Machine-learning estimates, not calculations

According to surrogate r2SCAN+rVV10, Ni3Sn4(20-1) (C2/m) on a ZrB2(10-11) (P6/mmm) substrate has an interfacial work of separation of 2.8 J m⁻².
According to surrogate r2SCAN+rVV10, TmAu(100) (Pm-3m) on a Nb3Se4(11-20) (P63/m) substrate has an interfacial work of separation of 2 J m⁻².
At the surrogate r2SCAN+rVV10 level, PtGe2(010) (Pnnm) on a KF(100) (Fm-3m) substrate (remark: this method failed a lab check: work of separation) shows an interfacial work of separation of 0.3 J m⁻².
At the surrogate r2SCAN+rVV10 level, ScPO4(100) (I41/amd) on a BaPdS2(010) (Cmcm) substrate shows an interfacial work of separation of 0.8 J m⁻².
According to surrogate r2SCAN+rVV10, an Ag(001)/AlN(10−10) (wurtzite structure) stack (remark: this method failed its lab check) has an interfacial work of separation of 1.5 J m⁻².
At the surrogate r2SCAN+rVV10 level, KF(100) (Fm-3m) on a Cs2PtCl6(111) (Fm-3m) substrate shows an interfacial work of separation of 0.2 J m⁻².
At the surrogate r2SCAN+rVV10 level, P6/mmm HfB2(10-11) on Pbca ZnAs(001) (remark: this method failed a lab check: work of separation) shows an interfacial work of separation of 1.8 J m⁻².
At the surrogate r2SCAN+rVV10 level, Cmcm CaTi2O4(021) on I41md NbP(103) shows an interfacial work of separation of 2.8 J m⁻².
At the surrogate r2SCAN+rVV10 level, Pm-3m TiRe(111) on Fd-3m Si(111) (remark: this method failed a lab check: work of separation) shows an interfacial work of separation of 5.3 J m⁻².
At the surrogate r2SCAN+rVV10 level, Mo3Te4(11-20) (R-3) on a MnO(100) (Fm-3m) substrate (remark: this method failed a lab check: work of separation) shows an interfacial work of separation of 0.5 J m⁻².
At the surrogate r2SCAN+rVV10 level, Hf2Ge(211) (I4/mcm) on a Ge4As2Te7(0001) (R-3m) substrate (remark: this method failed a lab check: work of separation) shows an interfacial work of separation of 1.5 J m⁻².
According to surrogate r2SCAN+rVV10, NbAu2(11-20) (P6/mmm) on a ZrTe2(0001) (P-3m1) substrate has an interfacial work of separation of 1.1 J m⁻².
According to surrogate r2SCAN+rVV10, K(110) on La-ended La2SiO5(010) (X1 oxyorthosilicate structure) (remark: this method failed a lab check: a work of adhesion's change between two substrates) has an interfacial work of separation of 0.4 J m⁻².
According to surrogate r2SCAN+rVV10, Co(110) (Fm-3m) on a Ti3SiC2(0001) (P63/mmc) substrate has an interfacial work of separation of 5.3 J m⁻².
According to surrogate r2SCAN+rVV10, ThSe(100) (Fm-3m) on a LiBr(100) (Fm-3m) substrate (remark: this method failed a lab check: work of separation) has an interfacial work of separation of 0.5 J m⁻².
According to surrogate r2SCAN+rVV10, Cu(111) (Fm-3m) on a VB(010) (Cmcm) substrate has an interfacial work of separation of 3.8 J m⁻².
According to surrogate r2SCAN+rVV10, Fm-3m Cu(110) on Cc Cu2SiS3(010) (remark: this method failed a lab check: work of separation) has an interfacial work of separation of 1.7 J m⁻².
According to surrogate r2SCAN+rVV10, GaAs(111)B (F-43m) on a TlInSe2(100) (I4/mcm) substrate has an interfacial work of separation of 0.4 J m⁻².
At the surrogate r2SCAN+rVV10 level, R-3 MgPdF6(01-12) on F-43m SiC(110) shows an interfacial work of separation of 2.7 J m⁻².
According to surrogate r2SCAN+rVV10, Nb2C(100) (Pnma) on an InI(010) (Cmcm) substrate (remark: this method failed a lab check: work of separation) has an interfacial work of separation of 2.1 J m⁻².
According to surrogate r2SCAN+rVV10, Pm-3m TbMg(100) on P63/mmc Zn(10-10) has an interfacial work of separation of 2.3 J m⁻².
At the surrogate r2SCAN+rVV10 level, AuSn4(110) (Ccce) on a CaO(100) (Fm-3m) substrate (remark: this method failed a lab check: work of separation) shows an interfacial work of separation of 0.8 J m⁻².
At the surrogate r2SCAN+rVV10 level, MoP(10-11) (P-6m2) on a PdCu3(110) (Pm-3m) substrate shows an interfacial work of separation of 3.2 J m⁻².
At the surrogate r2SCAN+rVV10 level, Pbam Ti9Se2(010) on P-421m AgYTe2(001) (remark: this method failed a lab check: work of separation) shows an interfacial work of separation of 1 J m⁻².
At the surrogate r2SCAN+rVV10 level, Pm-3m LuMg(100) on R-3c InF3(10-14) (remark: this method failed a lab check: work of separation) shows an interfacial work of separation of 5 J m⁻².
At the surrogate r2SCAN+rVV10 level, W5Si3(100) (I4/mcm) on a MgCu2(100) (Fd-3m) substrate shows an interfacial work of separation of 3.4 J m⁻².
At the surrogate r2SCAN+rVV10 level, LaAsTe(001) (Pnma) on an AgGaSe2(110) (I-42d) substrate shows an interfacial work of separation of 0.6 J m⁻².
According to surrogate r2SCAN+rVV10, Ni(001) on B-ended ZrB2(0001) (aluminium diboride structure) (remark: this method has passed no lab check, and failed one on pairs that react) has an interfacial work of separation of 5.5 J m⁻².
At the surrogate r2SCAN+rVV10 level, Pm-3m ErMg(111) on R-3m KLaTe2(0001) (remark: this method failed a lab check: work of separation) shows an interfacial work of separation of 0.6 J m⁻².
At the surrogate r2SCAN+rVV10 level, WN(0001) (P-6m2) on a CuAl2(101) (I4/mcm) substrate shows an interfacial work of separation of 4.5 J m⁻².
At the surrogate r2SCAN+rVV10 level, an Au(111)/KBr(001) (rock salt structure) stack (remark: this method failed a lab check: a work of adhesion's change between two substrates) shows an interfacial work of separation of 0.5 J m⁻².
According to surrogate r2SCAN+rVV10, Cu(110) (Fm-3m) on a Bi2Ir2O7(100) (Fd-3m) substrate has an interfacial work of separation of 2.1 J m⁻².